Machine-learning estimates, not calculations

Crystal  System  Functional  Remark  Result
Hf0.5Zr0.5O2 in hafnia's polar orthorhombic form, with Hf and Zr in alternate (001) planes  Mg_Hf-Mn_Zr pair  estimated HSE06  -  stabilization energy of the pair in Mg_Hf(-2) + Mn_Zr(-1) → Mg_Hf–Mn_Zr(-3) -0.1 eV
baddeleyite-type HfO2  lutetium substituting for hafnium next to substitutional tellurium on the oxygen sublattice  ML-predicted HSE06  shallow levels aren't counted  +1/-1 level, VBM-referenced 2.3 eV